A fitted model's guesses for known or invented materials (not simulated directly).

R-3m CuGaO2(01-12) on Fm-3m PbSe(100) by ML-r2SCAN+rVV10 with HSE06 band edges → valence offset (film less substrate) -0.87 eV
cubic ZrO2(111)/cubic ZrO2(110) by ML-r2SCAN+rVV10 with HSE06 band edges → valence offset (film less substrate) -0.01 eV
BaF2(111)/CaSe(100) by ML-r2SCAN+rVV10 with HSE06 band edges → valence offset (film less substrate) -5.04 eV
R3m MoS2(0001) on F-43m BP(111)A, fit 2 by ML-r2SCAN+rVV10 with HSE06 band edges → valence offset (film less substrate) 0.00 eV
Fm-3m NaCl(110) on R-3m SrZrN2(10-14) by ML-r2SCAN+rVV10 with HSE06 band edges → valence offset (film less substrate) -3.82 eV
LiF(100)/CaHCl(001) by ML-r2SCAN+rVV10 with HSE06 band edges → valence offset (film less substrate) -2.20 eV
C2/m MgV2O6(001) on F-43m CdSe(110) by ML-r2SCAN+rVV10 with HSE06 band edges → valence offset (film less substrate) -1.98 eV
I41/amd BaCu2O2(100) on Fm-3m NiO(100) by ML-r2SCAN+rVV10 with HSE06 band edges → valence offset (film less substrate) 0.49 eV